Estimates, from a fitted model

# ML-estimated volume per atom [Å³]; ML-estimated highest phonon frequency [cm⁻¹]; ML-estimated energy of formation [eV per atom]; ML-estimated characteristic Debye temperature [K]
PtV0.2Mo0.8: 14.85 252 -0.31 390
Sr2NiO2Br2: 19.52 540 -2.32 250
Sr2EuCu2NbO8: 12.60 705 -2.59 410
CsSrPS4: 28.2 578 -1.41 200
NaRuO3: 11.05 656 -1.37 490
Ba3Zn3S3N2O6: 17.30 1114 -1.81 300
Y3PH9Al (space group P21/c): 10.73 1646 -0.68 510
Al(FeO)2: 10.23 590 -1.80 510
La5B14Br5: 15.62 1044 -0.95 410
HoSi2Pd: 17.37 384 -0.86 360
CaZnSi4O10: 12.86 1129 -3.06 520
Li12La11Pt16: 20.3 334 -0.84 190
TlLu(SeO4)2: 14.90 936 -1.53 240
Hf2CdC: 17.19 552 -0.67 320
Na2AlAgO3: 14.24 769 -2.02 360
PH12C6Se2Br3: 13.93 2902 -0.11 180
Zr4SN3: 13.42 536 -1.92 520
CsNdCdS3: 29.1 305 -1.67 200
NH6C6IBr2: 15.09 3430 -0.07 170
Ba2V2PbSeO10: 15.90 956 -2.36 270
Sr3Dy2As4S16: 24.2 445 -1.12 250
CsKTmPO5: 16.00 1102 -2.99 330
AgGaS0.1Te1.9: 29.2 267 -0.33 180
Sr4WClO4: 18.65 562 -2.68 300
Ga2GeMnSe6: 25.1 297 -0.66 220
SnBiO3F: 13.69 731 -1.89 330
CsEr3.6Yb2.4CI12: 38.3 300 -1.54 130
Zn5In2Te8: 30.2 187 -0.52 200
Zn2AgC4Se2Br: 22.1 1378 0.00 170
GaS2: 22.4 446 -0.74 270
Lu2Pt: 23.1 169 -1.00 180
cubic Ba2LuSbO6 (space group #225): 14.60 769 -3.04 450